# A fitted model's guesses (not calculations)

Calculations on the Dy(Zn) defect in CsLiZnPo2 in I-4m2 with ML-HSE06 (remark: further charges may be stable; 4f levels left out) yield a (1+/0) level relative to the valence band maximum of 1.42 eV.

Calculations on the Ta(W) defect in WS2 in R3m with ML-r²SCAN+rVV10 with HSE06 band edges (remark: further charges may be stable) yield a (1+/0) level relative to the valence band maximum of 0.01 eV.

Calculations on P on Si's site in Cr2SiO4 in Fddd with ML-r²SCAN with HSE06 band edges (remark: further charges may be stable) yield a (1+/0) level relative to the valence band maximum of 3.07 eV.

Calculations on interstitial Li in Zn2SnO4 in Cmmm with ML-DD-RSH-CAM (remark: further charges may be stable) yield a (1+/0) level relative to the valence band maximum of 3.84 eV.